Estimated by a model fitted to DFT

LaSb(100) deposited on WC(10-10) by estimated r2SCAN+rVV10 => work of separation 1.8 J/m²
LaScO3(100) deposited on CuBr(110) by estimated r2SCAN+rVV10 => work of separation 0.9 J/m²
AlAs(100) deposited on Cu2ZnSnS4(001) by estimated r2SCAN+rVV10 => work of separation 2 J/m²
Na(110) bonded to B-terminated YB2(0001) by estimated r2SCAN+rVV10 (remark: this method has passed no lab check, and failed one on pairs that react) => work of separation 2.5 J/m²
AgCuS(001) deposited on AlAs(111)A by estimated r2SCAN+rVV10 => work of separation 2.1 J/m²
NiSb(0001) deposited on YPt3(111) by estimated r2SCAN+rVV10 => work of separation 3.3 J/m²
I4/m Ga2Te5(101) on Cmce KO(010) by estimated r2SCAN+rVV10 => work of separation 0.5 J/m²
LaGa2(10-12) deposited on ZrTe3(001) by estimated r2SCAN+rVV10 => work of separation 1.3 J/m²